crystal	space group	method	result
Mg5O13Nb3	Fdd2, no. 43	ML-DFT-r2SCAN	compression modulus 140 GPa
TiMoS2	P63/mmc, no. 194	ML-DFT-r2SCAN	resistivity ρ at 300 K 77 μΩ-cm